Estimates, from a fitted model

For each compound: ML-estimated lattice constant a [Å]; ML-estimated rigidity [GPa]; ML-estimated T_m [K]
Ti2P3H7FO13 (P2_13, #198), 9.07, 27.2, 742
Ca2LiCI3N2 (Fd-3m, #227), 9.96, 13.3, 978
Co0.9Fe0.1Ge (P2_13, #198), 5.473, 77, 1226
MgAsRu (P-62m, #189), 6.53, 59, 1516
Fe2MnSe4 (Fd-3m, #227), 8.70, 19.5, 1109
RbPN2 (I-42d, #122), 6.128, 57, 1425
AgPd2S2 (I4/mmm, #139), 6.54, 22.8, 1151
Cr2Ni15S15 (Pm-3m, #221), 7.53, 52, 1318